Compound & Symmetry & Functional & Longitudinal sound speed [km/s] \\
\hline
tetragonal Cu$_2$AuSnSe$_4$ & I-42m & ML-DFT-r2SCAN & 3.70 \\